A fitted model's guesses for known or invented materials.

Calculations on MgVSnSbPt2 in Pmn21 with ML-r²SCAN yield an effective hole mass along the crystallographic c axis of 1.14 m0. With ML-r²SCAN+rVV10, we obtain for orthorhombic CdZn$_3$(CN$_2$)$_4$ in C222, No. 21 an effective hole mass along the crystallographic c axis of 1.62 m0.